Surrogate-model predictions

We ran surrogate r2SCAN+rVV10 on the CoAl (110)/β-NaFeO2-structured MgSiN$_{2}$ (100) interface (remark: this method failed its lab check) and found that its work of separation W$_{sep}$ is 2.15 J/m2.

When I4/mmm Rb2CaH4(001) on Pnma LaBO3(101) is calculated with surrogate r2SCAN+rVV10, the work of separation W$_{sep}$ is 0.4 J/m2.

We ran surrogate r2SCAN+rVV10 on W5Si3-type V$_{5}$Si$_{3}$ (100)/orthorhombic perovskite BaTiO$_{3}$ (100) (remark: this method failed a lab check: work of separation) and found that its work of separation W$_{sep}$ is 3.15 J/m2.

When the Ce (111)/molybdite-structured MoO$_{3}$ (100) interface is calculated with surrogate r2SCAN+rVV10 (remark: this method failed a lab check: a work of adhesion's change between two substrates), the work of separation W$_{sep}$ is 4.77 J/m2.

We ran surrogate r2SCAN+rVV10 on P4/mmm CoPt(100) on F-43m CdSe(110) (remark: this method failed a lab check: work of separation) and found that its work of separation W$_{sep}$ is 1.48 J/m2.

When tetragonal Sr$_{2}$Nb$_{5}$O$_{9}$ (001)/cubic LuS (100) is calculated with surrogate r2SCAN+rVV10, the work of separation W$_{sep}$ is 1.68 J/m2.

We ran surrogate r2SCAN+rVV10 on Pu2C3-type Y$_{2}$C$_{3}$ (100)/CsCl-type PrMg (100) and found that its work of separation W$_{sep}$ is 2.07 J/m2.

When tetragonal MoO$_{2}$ (100)/orthorhombic GdScO$_{3}$ (110) is calculated with surrogate r2SCAN+rVV10 (remark: this method failed a lab check: work of separation), the work of separation W$_{sep}$ is 1.54 J/m2.

When I41/amd YSi2(001) on P21/c HfO2(111) is calculated with surrogate r2SCAN+rVV10 (remark: this method failed a lab check: work of separation), the work of separation W$_{sep}$ is 0.94 J/m2.

We ran surrogate r2SCAN+rVV10 on cubic LaZn (111)/hexagonal GaS (0001) (remark: this method failed a lab check: work of separation) and found that its work of separation W$_{sep}$ is 0.77 J/m2.

When P-3m1 ZrTe2(0001) on I41/amd ZrSiO4(100) is calculated with surrogate r2SCAN+rVV10 (remark: this method failed a lab check: work of separation), the work of separation W$_{sep}$ is 0.28 J/m2.

When body-centered cubic Na (100)/tetragonal Mo$_{2}$B (101) is calculated with surrogate r2SCAN+rVV10, the work of separation W$_{sep}$ is 1.35 J/m2.